All values below are estimates from a machine-learned model of what the named method would give, not calculations or measurements. Some random noise has been added.

For the W–Cu complex (W_Ge–Cu_Si) in zinc-blende Si0.5Ge0.5 (compositionally ordered alloy), we find the surrogate hybrid DFT (HSE06) binding energy Eb (positive if bound) for neutral pair from neutral constituents to be 0.4 eV.
For the complex formed when one Ti atom in an interstitial position joins a vacancy decorated with one Sb on adjacent substitutional sites in diamond-cubic Ge (Fd-3m) (remark: all defects neutral), surrogate hybrid DFT (HSE06) gives the incremental interstitial binding energy as 2.6 eV.
Method: surrogate hybrid DFT (HSE06); property: pair binding energy (neutral pair from neutral constituents, > 0 is attractive); structure: the (Na_i + P_Ge) complex in zinc-blende GeSi (F-43m, no. 216, ordered alloy structure); value: about 0.29 eV.
The surrogate hybrid DFT (HSE06) data give the total association energy (energy released when the vacancy and all dopants come together, all species neutral) for the dopant-decorated vacancy As2V in α-Ge as 2.8 eV.
Next is a vacant site bordered by three N in substitutional positions in diamond cubic Si after capturing vanadium at an interstitial site, where surrogate hybrid DFT (HSE06) puts the interstitial trapping energy (energy before capture minus energy after, neutral charge states throughout) at 1.4 eV.
For reference, the surrogate hybrid DFT (HSE06) pair binding energy for neutral pair from neutral constituents (positive if bound) for the Mg-Co pair (Mg_{Ge}–Co_{Ge}) in Ge is 0.5 eV.
For interstitial Mo next to interstitial Pd in diamond-cubic Ge (Fd-3m), the binding energy of the complex (neutral pair from neutral constituents, > 0 is attractive) expected from surrogate hybrid DFT (HSE06) is 1.1 eV.
Question: For the Ru-Zr pair (Ru(Si)–Zr(Ge)) in zinc-blende SiGe (compositionally ordered alloy), what is the Eb (neutral defects, > 0 is attractive) in surrogate hybrid DFT (HSE06)? Answer: about 1.3 eV.
In the case of the complex formed when an interstitial Pd atom joins the C4V cluster in Si, the capture energy (drop in energy on adding one neutral interstitial to the neutral cluster) from surrogate hybrid DFT (HSE06) is about 2.0 eV.
What does surrogate hybrid DFT (HSE06) give for the association energy for neutral defects (energy released on pairing) of the iron-scandium pair ($\mathrm{Fe_{i}}$–$\mathrm{Sc_{Si}}$) in diamond cubic silicon (#227)? 2.06 eV.
The value we adopt for the surrogate hybrid DFT (HSE06) incremental binding energy (separate cluster and interstitial minus the combined complex, all neutral) of an interstitial Fe atom bound to a single Sn4V defect in diamond-cubic Ge (Fd-3m) is about 1.9 eV.
The short answer is that the surrogate hybrid DFT (HSE06) interstitial-to-cluster binding energy for the dopant-decorated vacancy Bi2V in germanium after capturing the Na interstitial (remark: all defects neutral) is 1.16 eV.
Going by surrogate hybrid DFT (HSE06), the pairing energy (neutral pair from neutral constituents, > 0 is attractive) for a vacancy of Si next to Pd on Ge's site in zinc-blende SiGe (F-43m, an ordered alloy) should be 1.8 eV.
The entry for interstitial H next to interstitial Pt in diamond-cubic Ge (Fd-3m) records the surrogate hybrid DFT (HSE06) E_b for neutral defects (energy released on pairing) as 1.6 eV.
At the surrogate hybrid DFT (HSE06) level, the trapping energy (energy released when the neutral cluster binds one more neutral interstitial) for interstitial Ti attached to the vacancy-dopant cluster Sb2V in diamond-cubic germanium (Fd-3m, cubic) is 2.29 eV.
The surrogate hybrid DFT (HSE06) value of the pairing energy (positive = bound) for neutral defects for Ta on Ge's site next to interstitial Zr in zinc-blende SiGe (F-43m, an ordered alloy) is 1.8 eV.
Surrogate hybrid DFT (HSE06) pairing energy (positive if bound) for neutral defects for the Nb–Fe complex (Nb_Si–Fe_Si) in zinc-blende Si0.5Ge0.5 (F-43m, ordered alloy phase): about 1.6 eV.
